Estimates from a network trained on simulations for known or invented materials

Calculations on the Al(111)/monolayer WSSe (Se side down) contact with ML-r²SCAN+rVV10 with HSE06 band edges (remark: this method failed a lab check) yield an n-type barrier height of 0.87 eV.
With ML-r²SCAN+rVV10 with HSE06 band edges, we obtain for the TiTe<sub>2</sub>/monolayer BiOI contact (remark: this method failed a lab check) an n-type barrier height of 0.18 eV.
Calculations on monolayer WS2 on Cr(100) with ML-r²SCAN+rVV10 with HSE06 band edges (remark: this method failed a lab check) yield an n-type barrier height of 0.81 eV.
Calculations on the Ni(111)/monolayer ZrSe<sub>2</sub> contact with ML-r²SCAN+rVV10 with HSE06 band edges (remark: this method failed a lab check) yield an n-type barrier height of 0.30 eV.